Estimated by a model fitted to DFT

At the ML-predicted r2SCAN+rVV10 level, R-3m LiPb(11-20) on I4/mmm Mn3Ga(001) shows a work of separation (WoS) of 1.86 J/m².
At the ML-predicted r2SCAN+rVV10 level, W(110) on HfSi(111) (FeB structure) (remark: this method has passed no lab check, and failed one on pairs that react) shows an interfacial cleavage energy of 4.43 J/m².